Read every value below as a machine-learned estimate of what the stated method would give, not as a calculation or measurement. Some random noise has been added.

Estimated defect-defect binding energy for Nb substituting for Ga directly beside W on the Ga sublattice in β-Ga2O3 (remark: all defects neutral) (surrogate HSE06): about -0.4 eV.
Surrogate HSE06 puts the neutral-pair binding energy for substitutional Al on the Ge site and the Sc_Ge substitutional defect on neighbouring sites in SiGe (F-43m) at 0.6 eV.
What does surrogate r2SCAN+rVV10 give for the separation energy per unit area (after relaxation, impurity kept on the side that minimizes the energy) of Cr(110) deposited over F at 7.4 atoms per nm² on rutile-type TiO2(100) (remark: this method failed a lab check: a work of adhesion's change between two substrates)? 1.51 J/m².
Our surrogate r2SCAN estimate of the segregation energy per dopant atom for O at an interstitial site at the junction of YGa6 and SiGe(110) (remark: an idealized interface) is -1.45 eV.
